Machine-learning estimates, not calculations

PtTe(0001)/YB4(100) stack
functional: estimated r2SCAN+rVV10
interfacial work of separation: 1.7 J/m^2